Approximate values: calculated results with some random noise added.

Turning to iron hopping between interstitial positions in ordered crystalline IGZO (charge state +3, unpaired electrons: 5), the approximate DFT (r2SCAN) upper bound on the migration barrier (within the (0 0 1) plane) amounts to about 1.8 eV.
Next is Sb for Si in plane 1 (site 2, with 2 Ti and 2 Si as neighbours) at a contact of amorphous Ti0.50Si0.50 on Si, sample 10, where approximate HSE06 (VASP, unrelaxed) puts the segregation energy from the bulk at -1.57 eV.
The migration barrier (in all three dimensions) for nickel hopping between interstitial positions in zinc-blende boron nitride (charge state +2, unpaired electrons: 2), according to approximate DFT (r2SCAN), is about 1.04 eV.
For tantalum hopping between interstitial positions in ordered zinc-blende GeSi (charge state 0, unpaired electrons: 1) (remark: If the spin changes on the way, to 3 unpaired electrons, the barrier in r2SCAN could be as low as 2.05 eV; If the spin changes on the way, to 3 unpaired electrons, the barrier in HSE06 could be as low as 2.01 eV), the migration barrier (in all three dimensions) at the approximate DFT (r2SCAN) level of theory is about 2.4 eV.
The predicted electron barrier for the ZrGe2/diamond (110) contact (remark: this method failed its lab check), using approximate r2SCAN with HSE06 band edges, is about 4.5 eV.
Applied to the As-doped a-Ti0.50Si0.50/Si contact (sample 14, dopant on Si site 4 in plane 4, with 4 Si neighbors), approximate r2SCAN (Ansatz, on VASP's structure) gives the segregation energy from the bulk as about -0.30 eV.
[approximate DFT (r2SCAN)] The top of the highest hop in which the guest moves for V_Hf-mediated Sn_Hf diffusion in monoclinic hafnium oxide (charge state -4) is 2.72 eV.
Q: What is the approximate r2SCAN+rVV10 with HSE06 band edges valence offset (film less substrate) for tetragonal SnO2 (100) grown on trigonal SnSe2 (0001)? A: -1.85 eV.
For reference, the approximate dielectric-dependent hybrid with spin–orbit coupling hole barrier from the first layer into the second for the β-Al0.75Ga1.25O3/β-Al1.5Ga0.5O3 heterojunction, strained to β-Al1.25Ga0.75O3 (010) (remark: this method failed a lab check: barrier for holes) is -0.11 eV.
The approximate DFT (r2SCAN) prediction for the migration barrier (within the (0 0 1) plane) of V_Be-mediated Na_Be diffusion in wurtzite beryllium oxide (charge state -3) (remark: The guest and the vacancy have formal charges of one sign, so they may repel, and be kept together only by the definition) is 2.0 eV.
Approximate DFT (r2SCAN) | silver hopping between interstitial positions in zinc oxide (charge state +1) | upper bound on the migration barrier (in all three dimensions) | about 0.41 eV
Entry for tetragonal BiOF (001) grown on tetragonal Pb2ZrTiO6 (110) [perovskite (100)]: approximate r2SCAN+rVV10 with HSE06 band edges valence offset (film less substrate) = about -1.82 eV.
The short answer is that the approximate r2SCAN (VASP, relaxed) shift of the electron barrier for the As-doped a-Ti0.50Si0.50/Si contact (sample 14, dopant on Si site 1 in plane 2, with 4 Si neighbors) is about -0.17 eV.
